Surrogate-model predictions

Formula; Space group; System; Functional; Remark; Result
Si-I; -; complex of a Pd atom occupying a Si site and a Se_Si substitution; ML-predicted HSE06; -; binding energy (positive if they attract) (Pd_Si(0) + Se_Si(+2) → Pd_Si–Se_Si(+2)) 1.06 eV
Si2N2O; Cmc21; nearest-neighbor pair of a H atom at an interstitial site and In on the Si site; surrogate HSE06; -; binding energy with pair and constituents neutral 4.89 eV
TiSi2; Fddd; Mg(Si) diffusing via V(Si), C54; estimated r2SCAN; -; migration barrier 1.18 eV
hafnon, HfSiO4; -; nearest-neighbor pair of an O_i interstitial and a Sc_Si substitution; ML-predicted HSE06; -; binding energy (positive if they attract) (between neutral defects) 1.42 eV
SnO; -; interstitially diffusing La in the +3 charge state, tetragonal; ML-r2SCAN; -; diffusion barrier 1.14 eV
wurtzite AlN; P63mc; substitutional Ba on the Al site as a nearest neighbour of the Ti_Al substitutional defect; ML-HSE06; shallow levels aren't counted; energy of the +1/0 transition above the valence band top 1.1 eV
zinc-blende GaAs; F-43m; Re substituting for Ga next to a F interstitial; surrogate HSE06; -; fixed-charge binding energy for Re_Ga(+2) + F_i(-1) → Re_Ga–F_i(+1) 0.77 eV
diamond (C); -; Cl_i-F_i complex; ML-estimated HSE06; shallow levels aren't counted; location of ε(0/-1) above the valence band edge 4.14 eV
baddeleyite (ZrO2); -; P on Zr's site next to interstitial Zr; estimated HSE06; -; charge-neutral pair binding energy 3.66 eV
GeO2; -; 0 state of S on O moving with a neighbouring V_O, rutile; estimated r2SCAN; -; activation energy for migration 3.71 eV
rhombohedral YOF; -; C on interstitial sites, q = +2; ML-estimated HSE06; -; long-range migration barrier 1.17 eV
wurtzite BeO; -; Mo on Be's site next to interstitial F; estimated HSE06; shallow levels aren't counted; 0/-1 level relative to the VBM 6.19 eV
monoclinic HfO2; -; nearest-neighbour pair of one Sn atom in place of a host Hf atom and interstitial H; surrogate HSE06; shallow levels aren't counted; -1/-3 level, VBM-referenced 4.81 eV
Hf0.5Zr0.5O2 in hafnia's polar orthorhombic form, with Hf and Zr in alternate (001) planes; -; Ca on the Hf sublattice immediately neighbouring the C_Hf substitutional defect; ML-predicted HSE06; shallow levels aren't counted; thermodynamic charge transition level (0/-2) from the valence band 1.57 eV
4H-SiC; -; Ag_C-Be_Si complex; estimated HSE06; -; binding energy of the pair in charge state -1 2.85 eV
wurtzite ZnO; -; F on O's site next to interstitial N; ML-estimated HSE06; shallow levels aren't counted; position of the +2/+1 level above the VBM 0.36 eV
β-Ga2O3; -; nearest-neighbour pair of La at a site normally held by Ga and K at an interstitial site; ML-estimated HSE06; -; fixed-charge binding energy (q = +1) 0.13 eV
LaAlO3; R-3c; interstitial Sb in the +5 charge state, rhombohedral; estimated r2SCAN; -; migration barrier 2.87 eV
quartz (SiO2); P3221; C interstitial directly beside the Ga-on-Si substitution; ML-predicted HSE06; shallow levels aren't counted; location of ε(0/-1) above the valence band edge 4.79 eV
sapphire (Al2O3); -; N replacing an O atom next to an extra, interstitial Na atom; ML-HSE06; -; binding energy (positive if they attract) (N_O(+3) + Na_i(+1) → N_O–Na_i(+4)) -0.94 eV
bixbyite Sc2O3; -; interstitial Mn beside a Ti atom occupying a Sc site; surrogate HSE06; -; binding energy (positive if they attract) (Ti_Sc(-1) + Mn_i(0) → Ti_Sc–Mn_i(-1)) 0.68 eV
hexagonal La2O3; -; single Sn atom replacing La next to a single Mg atom replacing La; ML-estimated HSE06; -; E_B (neutral) 3.78 eV
CdTe; -; interstitially diffusing Ti [+2], zinc-blende; ML-estimated r2SCAN; -; rate-limiting migration barrier 1 eV
wurtzite GaN; P63mc; Ga atom at an interstitial site beside W at a Ga site; estimated HSE06; -; charge-neutral pair binding energy 2.19 eV